Surrogate-model predictions

According to ML-estimated hybrid DFT (HSE06), C on O's site next to Mo on Hf's site in monoclinic HfO2 (space group P21/c) (remark: shallow levels aren't counted) has a (0/−) charge transition level above the VBM of 3.59 eV. According to estimated hybrid DFT (HSE06), a Se_O-Ta_Zr pair in m-zirconia (remark: shallow levels aren't counted) has a (+/0) charge transition level above the VBM of 4.41 eV.